Approximate values from a learned model for known or invented materials (not simulated directly):

Within ML-r²SCAN with HSE06's shift, amorphous Si55Al34Pt11 oxynitride with 9% N (remark: a learned potential made the glass; this method failed a lab check) is found to have an estimated Tauc gap of 4.8 eV.

YZr2Rh9 (space group P4/mnc) was studied in ML-r2SCAN meta-GGA, where its bulk modulus equals 209 GPa.